Formula & Space group & Method & Electron effective mass [m0] \\
\hline
KRbLa2Te4 & P1 & ML-r2SCAN+rVV10 & 0.7 \\
Bi$_2$CaPtSe$_6$ & R$\bar{3}$m & ML-r2SCAN+rVV10 & 0.3 \\